Estimated by a model fitted to DFT

With surrogate r²SCAN+rVV10, we obtain for orthorhombic CaAg(111) grown on cubic Ir3Ge7(110) a work of separation W_sep of 2.08 J/m².
Calculations on orthorhombic Cu2HgSiS4(010) grown on rhombohedral Ba3Nb2O8(01-12) with surrogate r²SCAN+rVV10 yield a work of separation W_sep of 0.58 J/m².